Machine-learning estimates (not calculations)

crystal; theory; n-type barrier height [eV]
Ba(110)/LiTaO3(10−10) (lithium niobate type) stack; ML-r²SCAN+rVV10 with HSE06 band edges; 0.38
Re(0001)/LiYF4(101) (scheelite type) stack; ML-r²SCAN+rVV10 with HSE06 band edges; 4.19
Tl(0001)/ZnO(11−20) (wurtzite type) stack; ML-r²SCAN+rVV10 with HSE06 band edges; -0.07
Co(0001)/BaF2(111) (fluorite type) stack; ML-r²SCAN+rVV10 with HSE06 band edges; 3.29
Pb(001)/La2O3(0001) (A-type sesquioxide type) stack; ML-r²SCAN+rVV10 with HSE06 band edges; 2.27
CuZn(110)/KCl(001) (rock salt type) stack; ML-r²SCAN+rVV10 with HSE06 band edges; 3.38
Pb(111)/Y2Si2O7(110) (thortveitite type) stack; ML-r²SCAN+rVV10 with HSE06 band edges; 2.54
Ni(111)/Ta3N5(011) (pseudobrookite type) stack; ML-r²SCAN+rVV10 with HSE06 band edges; 0.27
Tl(0001) on YVO4(110) (zircon structure); ML-r²SCAN+rVV10 with HSE06 band edges; 0.25
CuPd(110)/HfO2(210) (polar orthorhombic hafnia structure) stack; ML-r²SCAN+rVV10 with HSE06 band edges; 3.07
Sn(100) on AlN(10−10) (wurtzite structure); ML-r²SCAN+rVV10 with HSE06 band edges; 2.64
Pt3Sn(111)/LaScO3(100) (orthorhombic perovskite type) stack; ML-r²SCAN+rVV10 with HSE06 band edges; 3.02
Au(111) on BaO(001) (rock salt structure); ML-r²SCAN+rVV10 with HSE06 band edges; 2.56
Zr(0001)/LiF(110) (rock salt type) stack; ML-r²SCAN+rVV10 with HSE06 band edges; 4.64
Sr(001)/MgO(110) (rock salt type) stack; ML-r²SCAN+rVV10 with HSE06 band edges; 2.12
Sn(100)/BN(110) (zinc blende structure) stack; ML-r²SCAN+rVV10 with HSE06 band edges; 2.29
Os(0001)/BaO-terminated BaZrO3(001) (cubic perovskite type) stack; ML-r²SCAN+rVV10 with HSE06 band edges; 2.42
V(110)/ZnGa2O4(001) (spinel type) stack; ML-r²SCAN+rVV10 with HSE06 band edges; 0.28
Cd(0001)/SiO2(0001) (quartz structure) stack; ML-r²SCAN+rVV10 with HSE06 band edges; 1.91
Re(0001)/KTaO3(110) (cubic perovskite type) stack; ML-r²SCAN+rVV10 with HSE06 band edges; -0.20
CoAl(110)/Sn-terminated SrSnO3(010) (orthorhombic perovskite type) stack; ML-r²SCAN+rVV10 with HSE06 band edges; 0.57
Zr(0001)/Sr-terminated SrZrO3(101) (orthorhombic perovskite type) stack; ML-r²SCAN+rVV10 with HSE06 band edges; 0.82
Ag(001)/BeAl2O4(100) (olivine type) stack; ML-r²SCAN+rVV10 with HSE06 band edges; 5.27
Pd(001)/Sr2TiO4(001) (K2NiF4 type) stack; ML-r²SCAN+rVV10 with HSE06 band edges; 1.27
Al3Sc(111) on Li2SiO3(100) (lithium metasilicate structure); ML-r²SCAN+rVV10 with HSE06 band edges; 2.68
CuZn(110) on MgAl2O4(001) (spinel structure); ML-r²SCAN+rVV10 with HSE06 band edges; 3.49
Re(0001)/Ti-terminated CaTiO3(010) (orthorhombic perovskite type) stack; ML-r²SCAN+rVV10 with HSE06 band edges; 0.46
Pb(001)/SiO2(001) (α-cristobalite structure) stack; ML-r²SCAN+rVV10 with HSE06 band edges; 3.25
Cr(110)/NaCl(001) (rock salt type) stack; ML-r²SCAN+rVV10 with HSE06 band edges; 1.93
Rh(001)/ThO2(110) (fluorite type) stack; ML-r²SCAN+rVV10 with HSE06 band edges; 3.28
Nb(110) on MgF2(110) (rutile structure); ML-r²SCAN+rVV10 with HSE06 band edges; 2.53